Machine-learning estimates, not calculations

{"formula": "cubic zinc telluride", "case": "(P_{Te}–Sn_{Zn}) defect complex", "xc": "estimated HSE06", "pair binding energy (isolated defects minus complex) for P_{Te}^- + Sn_{Zn}^0 → (P_{Te}-Sn_{Zn})^- [eV]": 0.3}
{"formula": "ordered Hf0.5Zr0.5O2", "sg": "Pc", "case": "(As_{Hf}–W_{Hf}) defect complex, long-range-ordered alloy", "xc": "ML-HSE06", "pair binding energy (isolated defects minus complex) for As_{Hf}^- + W_{Hf}^+ → (As_{Hf}-W_{Hf})^0 [eV]": 0.47}
{"formula": "tetragonal rutile tin(IV) oxide", "case": "(Be_{i}–Cu_{i}) defect complex", "xc": "surrogate HSE06", "pair binding energy (isolated defects minus complex) for Be_{i}^2+ + Cu_{i}^2+ → (Be_{i}-Cu_{i})^4+ [eV]": -1.21}
{"formula": "wurtzite ZnO", "sg": "P63mc", "case": "Ca on Zn's site next to Ga on Zn's site", "xc": "ML-predicted HSE06", "pair binding energy (isolated defects minus complex) for Fermi level at the conduction band minimum [eV]": 0.05}
{"formula": "zinc-blende GaAs", "sg": "F-43m", "case": "Se on As's site next to a vacancy of Ga", "xc": "surrogate HSE06", "pair binding energy (isolated defects minus complex) for Se_{As}^+ + V_{Ga}^3- → (Se_{As}-V_{Ga})^2- [eV]": 1.41}
{"formula": "2H-WSe2", "sg": "P63/mmc", "case": "Mo on W's site next to Na on W's site", "xc": "ML-estimated HSE06", "pair binding energy (isolated defects minus complex) for Mo_{W}^0 + Na_{W}^0 → (Mo_{W}-Na_{W})^0 [eV]": 0.14}
{"formula": "h-boron nitride", "sg": "P63/mmc", "case": "(Si_{B}–Mn_{i}) defect complex", "xc": "estimated HSE06", "pair binding energy (isolated defects minus complex) for neutral defects [eV]": 2.22}
{"formula": "germanium-I", "case": "(Bi_{Ge}–Li_{i}) defect complex", "xc": "ML-estimated HSE06", "pair binding energy (isolated defects minus complex) for Bi_{Ge}^+ + Li_{i}^+ + 2 e⁻ → (Bi_{Ge}-Li_{i})^0 [eV]": 0.06}
{"formula": "C-type yttrium sesquioxide", "case": "(Hf_{Y}–S_{O}) defect complex", "xc": "ML-HSE06", "pair binding energy (isolated defects minus complex) for Hf_{Y}^- + S_{O}^0 → (Hf_{Y}-S_{O})^- [eV]": 0.72}
{"formula": "c-elemental silicon", "case": "(B_{Si}–Be_{i}) defect complex", "xc": "ML-HSE06", "pair binding energy (isolated defects minus complex) for Fermi level at the conduction band minimum [eV]": 0.22}
{"formula": "3C-carborundum", "sg": "F-43m", "case": "(P_{Si}–Ti_{Si}) defect complex", "xc": "ML-HSE06", "pair binding energy (isolated defects minus complex) for neutral defects [eV]": 0}
{"formula": "α-Al2O3", "sg": "R-3c", "case": "S on O's site next to a vacancy of Al", "xc": "ML-predicted HSE06", "pair binding energy (isolated defects minus complex) for Fermi level at the conduction band minimum [eV]": 1.02}
{"formula": "m-hafnium(IV) oxide", "case": "(Be_{Hf}–Sc_{Hf}) defect complex", "xc": "ML-HSE06", "pair binding energy (isolated defects minus complex) for neutral defects [eV]": 1.09}
{"formula": "wurtzite GaN", "sg": "P63mc", "case": "As on N's site next to Y on Ga's site", "xc": "ML-HSE06", "pair binding energy (isolated defects minus complex) for neutral defects [eV]": -0.37}
{"formula": "zinc-blende Si0.5Ge0.5", "case": "(Y_{Si}–Fe_{i}) defect complex, long-range-ordered alloy", "xc": "ML-HSE06", "pair binding energy (isolated defects minus complex) for Fermi level in the middle of the gap [eV]": 0.58}
{"formula": "α-quartz silicon(IV) oxide", "case": "(Re_{Si}–K_{i}) defect complex", "xc": "estimated HSE06", "pair binding energy (isolated defects minus complex) for Fermi level in the middle of the gap [eV]": -0.02}